Q: What does ML-r²SCAN give for orthorhombic AlFeGe2 (#51)?
A: The unscreened plasma frequency is 3.55 eV.